A fitted model's guesses for possibly hypothetical materials:

According to ML-DFT-r2SCAN, one rhodium and one titanium atom with their lattice sites swapped in Ti₃Rh₅ in Pbam (charge: 0) has an energy to exchange two nearby atoms of 1.81 eV.